Task: estimate the ML-r²SCAN with HSE06 band edges result for antisite O on the Br sublattice in Sr2AgO2Br (R-3m, rhombohedral) (remark: further charges may be stable).
Answer: (-/0) charge transition level above the VBM 1.25 eV

Q: What does ML-hybrid DFT (HSE06) give for a F-site vacancy in lutetium trifluoride (LuF3) (P-3c1, trigonal) (remark: further charges may be stable)?
A: The (-/0) charge transition level above the VBM is 8.21 eV.

Task: estimate the ML-r²SCAN with HSE06 band edges result for vanadium on the Ge site in Ra2Ge3O8 (P21/c, monoclinic) (remark: further charges may be stable).
Answer: (-/0) charge transition level above the VBM 4.57 eV

Q: What does ML-r²SCAN with HSE06 band edges give for Mg on the Al site in Al2AsP (P-4m2, tetragonal) (remark: further charges may be stable)?
A: The (-/0) charge transition level above the VBM is 0.18 eV.

Task: estimate the ML-r²SCAN with HSE06 band edges result for Li on Zn's site in ZnSe (F-43m) (remark: further charges may be stable).
Answer: (-/0) charge transition level above the VBM 0.13 eV

Q: What does ML-DD-RSH-CAM give for Mg on the In site in InGa2As3 (Cc, monoclinic) (remark: further charges may be stable)?
A: The (-/0) charge transition level above the VBM is 0.00 eV.

Task: estimate the ML-r²SCAN with HSE06 band edges result for Mg on In's site in InNbO4 (P2/c) (remark: further charges may be stable).
Answer: (-/0) charge transition level above the VBM 0.99 eV

Task: estimate the ML-hybrid DFT (HSE06) result for Ga on the Ti site in Ca2TiO4 (Pbam, orthorhombic) (remark: further charges may be stable).
Answer: (-/0) charge transition level above the VBM 0.65 eV

Q: What does ML-r²SCAN with HSE06 band edges give for Mg on the Ag site in trechmannite (AgAsS2) (remark: further charges may be stable)?
A: The (-/0) charge transition level above the VBM is 1.78 eV.

Task: estimate the ML-hybrid DFT (HSE06) result for antisite N on the Ge sublattice in zinc germanium nitride (ZnGeN2) (I-42d, tetragonal) (remark: further charges may be stable).
Answer: (-/0) charge transition level above the VBM 2.62 eV

Q: What does ML-DD-RSH-CAM give for antisite S on the In sublattice in InNbS4 (I-4, tetragonal) (remark: further charges may be stable)?
A: The (-/0) charge transition level above the VBM is 1.50 eV.

Q: What does ML-r²SCAN with HSE06 band edges give for a H-site vacancy in C8H12MnN10O2 (Cc, monoclinic) (remark: further charges may be stable)?
A: The (-/0) charge transition level above the VBM is 2.59 eV.